Ca3Rh4Sn4 [I-43m] was studied in ML-r2SCAN meta-GGA, where its shear elastic modulus equals 29 GPa. Within ML-r2SCAN meta-GGA, tetragonal GaHSe [P4_2/mmc, no. 131] is found to have a shear elastic modulus of 27 GPa. trigonal NiHf2S4 (nickel hafnium sulfide) [P-3m1, no. 164] was studied in ML-DFT-LDA, where its shear elastic modulus equals 42 GPa. monoclinic ordered Sn0.5Ge0.5Te [P2_1/m, no. 11] was studied in ML-r2SCAN meta-GGA, where its shear elastic modulus equals 14 GPa. Within ML-GGA-PBEsol, rhombohedral Mg2Hf3N5 (magnesium hafnium nitride) [R-3m, no. 166] is found to have a shear elastic modulus of 146 GPa. Within ML-r2SCAN meta-GGA, tetragonal Hf3Ru2Cu intermetallic [P4/mmm, no. 123] is found to have a shear elastic modulus of 85 GPa. Within ML-r2SCAN meta-GGA, Re8RuOs [Pm] is found to have a shear elastic modulus of 207 GPa. trigonal Tc4RuRh7 intermetallic [P3, no. 143] was studied in ML-r2SCAN meta-GGA, where its shear elastic modulus equals 162 GPa. orthorhombic RhCoRuB2 (rhodium cobalt ruthenium boride) [Pmc2_1, no. 26] was studied in ML-r2SCAN meta-GGA, where its shear elastic modulus equals 110 GPa. C15H12O2 [P21] was studied in ML-r2SCAN meta-GGA, where its shear elastic modulus equals 4.9 GPa. Within ML-r2SCAN meta-GGA, InWO4Br [P-1] is found to have a shear elastic modulus of 19 GPa. Within ML-r2SCAN meta-GGA, Mn3Al2Zn12Rh7 [Cmmm] is found to have a shear elastic modulus of 66 GPa.